Machine-learning estimates, not calculations

- R-3m BaNiF6 (11-20)/Immm K2PtS2 (011) stack: estimated r2SCAN+rVV10 ideal work of separation 1.01 J/m2
- P42/mnm TaO2(100) on P42/mnm SnO2(110): estimated r2SCAN+rVV10 (remark: this method failed a lab check: work of separation) ideal work of separation 1.95 J/m2
- P63/mmc VP (10-10)/R-3m RbSmO2 (0001) stack: estimated r2SCAN+rVV10 (remark: this method failed a lab check: work of separation) ideal work of separation 0.39 J/m2
- Cmcm Pd3Te2 (021)/P63/mmc AuSn (10-10) stack: estimated r2SCAN+rVV10 ideal work of separation 1.66 J/m2